At the ML-r2SCAN meta-GGA level, melt-quenched amorphous W-Fe-B (23 at.% Fe and 13 at.% B, balance W) (remark: a learned potential made the glass; the modulus is about 15% above a fully relaxed glass's) shows a tensile modulus of 221 GPa.

According to ML-r2SCAN+rVV10, glassy SiYON (31.9 at.% Si, 6.5 at.% Y, 37.6 at.% O and 24 at.% N) (remark: a learned potential made the glass) has a tensile modulus of 129 GPa.

According to ML-r2SCAN+rVV10, glassy Te-Ge-S (22 at.% Ge and 20 at.% S, balance Te) (remark: a learned potential made the glass) has a tensile modulus of 19.1 GPa.

At the ML-r2SCAN+rVV10 level, amorphous Te48Se34Ti18 oxide (remark: a learned potential made the glass) shows a tensile modulus of 50.0 GPa.

According to ML-r2SCAN+rVV10, glassy Sb-Te-Ge (40 at.% Te and 12 at.% Ge, balance Sb) (remark: a learned potential made the glass) has a tensile modulus of 25.6 GPa.

At the ML-r2SCAN+rVV10 level, amorphous H60Al28N12 at 1.970 g/cm³ (remark: a learned potential made the glass) shows a tensile modulus of 87 GPa.

According to ML-r2SCAN meta-GGA, melt-quenched amorphous Ta-B-Cr (32 at.% B and 14 at.% Cr, balance Ta) (remark: a learned potential made the glass; the modulus is about 15% above a fully relaxed glass's) has a tensile modulus of 229 GPa.

At the ML-r2SCAN+rVV10 level, glassy silicon tungsten zinc lanthanum oxide (W/(Si+W+Zn+La) = 0.28, Zn/(Si+W+Zn+La) = 0.26, La/(Si+W+Zn+La) = 0.12) (remark: a learned potential made the glass) shows a tensile modulus of 54 GPa.

According to ML-r2SCAN+rVV10, glassy Se-Sb-In (12 at.% Sb and 6 at.% In, balance Se) (remark: a learned potential made the glass) has a tensile modulus of 16.5 GPa.

According to ML-r2SCAN+rVV10, glassy P-Si-Ge (10 at.% Si and 5 at.% Ge, balance P) (remark: a learned potential made the glass) has a tensile modulus of 35.4 GPa.

According to ML-r2SCAN+rVV10, amorphous W71Si19Sn10 oxide (remark: a learned potential made the glass) has a tensile modulus of 41.6 GPa.

According to ML-r2SCAN+rVV10, glassy Se-S-Ge (23 at.% S and 17 at.% Ge, balance Se) (remark: a learned potential made the glass) has a tensile modulus of 11.7 GPa.